ML-DFT (r2SCAN) gives Gd2O2Se (P-3m1) a predicted energy band gap of 2.5 eV. ML-DFT (r2SCAN) predicts that Sr3AgHClF3 (Imm2) has a predicted energy band gap of 0.9 eV. ML-r2SCAN+rVV10 predicts that MgNiZrS4 (P3m1) has a predicted energy band gap of 0.5 eV. ML-DFT (r2SCAN) predicts that Ge4SiC2S (P-6m2) has a predicted energy band gap of 0.0 eV. ML-r2SCAN+rVV10 predicts that Sr2ZnSbAs (P2_1/m) has a predicted energy band gap of 0.7 eV. ML-DFT (r2SCAN) gives Na2MgRh2O6 (C2/m) a predicted energy band gap of 0.0 eV. ML-DFT (r2SCAN) predicts that Mn5Ga18Co5Rh12 (F222) has a predicted energy band gap of 0.0 eV. ML-DFT (r2SCAN) predicts that ScCr2B6 (P6/mmm) has a predicted energy band gap of 0.0 eV.